Estimates from a network trained on simulations for real and hypothetical materials

At the ML-r2SCAN+rVV10 level, tetragonal BeHgTe2 [#84] shows an elastic stiffness constant C13 of 19 GPa.
At the ML-r2SCAN+rVV10 level, CsCu3S2 [P-3m1] shows a predicted direct band gap deformation potential ∂E_g,dir/∂ln V of 1.36 eV.
According to ML-r2SCAN+rVV10, triclinic ZrNa16C20O7 [#2] has an electron DOS mass m_de of 2.53 m0.
According to ML-r2SCAN, orthorhombic ZnRhRu2 [#47] has a volume-normalized absorption cross section of a small nanosphere in water (700–1350 nm) of 2.17 μm²/μm³.
At the ML-r2SCAN level, tetragonal Ir2CaSrN2 [#115] shows an elastic stiffness constant C11 of 309 GPa.
According to ML-HSE06, orthorhombic Ni4CdMgO8 [#70] has an optical reflectivity at photon energies below E_g of 0.167.
According to ML-r2SCAN, tetragonal CrZr10Sb5 [#97] has an E of 149 GPa.
At the ML-r2SCAN+rVV10 level, tetragonal ordered SrCd0.5Mg0.5 [#123] shows an electronic DOS g(E_F) of 0.76 per eV per atom.